Estimates, from a fitted model

Each compound, then its ML-estimated volume modulus [GPa]
Cu3C (copper carbide), 139
Cl3 Fe1 O9, 22.8
Zr4Si3 (zirconium silicide), 136
Ni2Sb (nickel antimonide), 149
Mo3Sb6.55Te0.45, 112
Ti4Ru2O (titanium ruthenium oxide), 230
intermetallic YbCa2Bi2, 38.7
Cu1 H1 Ho1 O5 S1, 74